ML-r2SCAN with HSE06's shift predicts that melt-quenched amorphous Zr–Si–O–N (21.8 at.% Zr, 14.5 at.% Si, 45.9 at.% O and 17.8 at.% N) (remark: a learned potential made the glass; this method failed a lab check) has an estimated Tauc gap of 3.81 eV.
ML-r2SCAN with HSE06's shift predicts that melt-quenched amorphous La₁₉.₄Zr₁₇.₂O₆₃.₄ (remark: a learned potential made the glass; this method failed a lab check) has an estimated Tauc gap of 5.20 eV.
ML-r2SCAN with HSE06's shift predicts that amorphous Si63Mg37 oxynitride with 26% N (remark: a learned potential made the glass; this method failed a lab check) has an estimated Tauc gap of 5.37 eV.
ML-r2SCAN with HSE06's shift predicts that melt-quenched amorphous Ta₁₈.₆Y₁₄O₆₇.₄ (remark: a learned potential made the glass; this method failed a lab check) has an estimated Tauc gap of 4.92 eV.
ML-r2SCAN with HSE06's shift predicts that melt-quenched amorphous Al₂₂.₃B₁₂.₅Si₄.₃O₆₀.₉ (remark: a learned potential made the glass; this method failed a lab check) has an estimated Tauc gap of 6.45 eV.
ML-r2SCAN with HSE06's shift predicts that melt-quenched amorphous Si₂₂.₁B₉.₅Li₆.₅O₆₁.₈ (remark: a learned potential made the glass; this method failed a lab check) has an estimated Tauc gap of 7.49 eV.
ML-r2SCAN with HSE06's shift predicts that melt-quenched amorphous Si–Hf–Al–O–N (14.5 at.% Si, 13.7 at.% Hf, 12.1 at.% Al, 29.8 at.% O and 29.8 at.% N) (remark: a learned potential made the glass; this method failed a lab check) has an estimated Tauc gap of 4.01 eV.
ML-r2SCAN with HSE06's shift gives amorphous Ti54Hf28La18 oxide (remark: a learned potential made the glass; this method failed a lab check) an estimated Tauc gap of 4.28 eV.